ML estimates for real and hypothetical materials

orthorhombic Bi2NiO4 (space group F222, #22), (101) slab by ML-r2SCAN -> IP 4.5 eV
tetragonal BiAl3As4 (space group I-42m, #121), (102) slab by ML-r²SCAN+rVV10 -> IP 5.2 eV
CdIn2GeP4 (space group I-4), (100) surface by ML-r²SCAN+rVV10 -> IP 5.3 eV
trigonal KI (space group P-3m1, #164), (11-20) slab by ML-r²SCAN+rVV10 -> IP 5.8 eV
Sr2GeP2 (space group P21/c), (100) surface by ML-r²SCAN+rVV10 -> IP 3.3 eV
GaGe6As (space group P21), (010) surface by ML-r2SCAN -> IP 4.8 eV
monoclinic ordered K0.5Rb0.5Pb2I5 (space group Cm, #8), (010) slab by ML-r²SCAN+rVV10 -> IP 6.2 eV
cubic HgRh2Se2S2 (space group Fd-3m, #227), (100) slab by ML-r²SCAN+rVV10 -> IP 5.3 eV